- PbSnO3/SrZr0.25Ti0.75O3 on SrTiO3(001): an ML model of a dielectric-dependent hybrid + SOC (remark: this method failed a lab check) conduction band offset Ec(second layer) − Ec(first layer) -0.09 eV
- SrHf0.25Ti0.75O3/BaTiO3 on PrScO3(001): an ML model of a dielectric-dependent hybrid + SOC (remark: this method failed a lab check) conduction band offset Ec(second layer) − Ec(first layer) -0.25 eV
- interface of BiAlO3 with KTa0.5Nb0.5O3 on KSbO3(001): an ML model of a dielectric-dependent hybrid + SOC (remark: this method failed a lab check) conduction band offset Ec(second layer) − Ec(first layer) 0.00 eV
- interface of BiAlO3 with Ca0.5Pb0.5Sn0.5Ti0.5O3 on NdGaO3(001): an ML model of a dielectric-dependent hybrid + SOC (remark: this method failed a lab check) conduction band offset Ec(second layer) − Ec(first layer) 1.10 eV
- Ba0.5Ca0.5TiO3/Ba0.5Pb0.5HfO3 on SrTiO3(001): an ML model of a dielectric-dependent hybrid + SOC (remark: this method failed a lab check) conduction band offset Ec(second layer) − Ec(first layer) 0.79 eV
- interface of β-AlLuO3 with β-Al1.25In0.25Ga0.5O3 on β-Ga2O3(001): an ML model of a dielectric-dependent hybrid + SOC (remark: this method failed a lab check) conduction band offset Ec(second layer) − Ec(first layer) -1.35 eV
- interface of β-AlGaO3 with β-Ga2O3 on β-Al0.5Ga1.5O3(001): an ML model of a dielectric-dependent hybrid + SOC (remark: this method failed a lab check) conduction band offset Ec(second layer) − Ec(first layer) -0.95 eV
- β-Al1.5Ga0.5O3/β-AlIn0.25Ga0.75O3 on β-Al0.25In0.25Ga1.5O3(001): an ML model of a dielectric-dependent hybrid + SOC (remark: this method failed a lab check) conduction band offset Ec(second layer) − Ec(first layer) -0.69 eV